Machine-learning estimates, not calculations

cubic RuAl(100) on a cubic RuSi(100) substrate | estimated r2SCAN+rVV10 (remark: this method failed a lab check: work of separation) | work of separation W_sep 4.94 J m⁻²
tetragonal PdHg(101) on a cubic Pd₁₆S₇(110) substrate | estimated r2SCAN+rVV10 | work of separation W_sep 2.2 J m⁻²
Pm-3m HfRu(100) on Im-3m Li(110) | estimated r2SCAN+rVV10 | work of separation W_sep 2.61 J m⁻²
orthorhombic V₃B₄(110) on a W(110) (Im-3m) substrate | estimated r2SCAN+rVV10 | work of separation W_sep 5.19 J m⁻²
I4/m Nb5Se4(110) on Fm-3m Ca(111) | estimated r2SCAN+rVV10 | work of separation W_sep 1.43 J m⁻²
tetragonal ZnIn₂Te₄(100) on a cubic CsBr(110) substrate | estimated r2SCAN+rVV10 | work of separation W_sep 0.19 J m⁻²
Fm-3m LuS(100) on Cmcm YSi(001) | estimated r2SCAN+rVV10 | work of separation W_sep 1.15 J m⁻²
hexagonal NbN(10-10) on a hexagonal YSi₂(10-11) substrate | estimated r2SCAN+rVV10 | work of separation W_sep 1.8 J m⁻²
tetragonal SnO(001) on a tetragonal BaMoO₄(001) substrate | estimated r2SCAN+rVV10 | work of separation W_sep 0.41 J m⁻²
trigonal Ag₂F(01-11) on a tetragonal CaCrO₄(110) substrate | estimated r2SCAN+rVV10 (remark: this method failed a lab check: work of separation) | work of separation W_sep 0.75 J m⁻²
R-3m NaLuS2(0001) on P-3m1 ZrS2(0001) | estimated r2SCAN+rVV10 | work of separation W_sep 0.57 J m⁻²
orthorhombic NiSi(001) on a hexagonal ThNi₂(10-10) substrate | estimated r2SCAN+rVV10 | work of separation W_sep 4.3 J m⁻²